According to ML-r²SCAN, La<sub>5</sub>In<sub>3</sub>O<sub>12</sub> (I2<sub>1</sub>2<sub>1</sub>2<sub>1</sub>, no. 24) has an unsigned hydrostatic piezo coefficient d<sub>h</sub> of 0.06 pC/N.
At the ML-r²SCAN level, BaTaAg<sub>3</sub>O<sub>4</sub> (Cmmm, no. 65) shows a magnetic moment per atom of 0.000 μB/atom.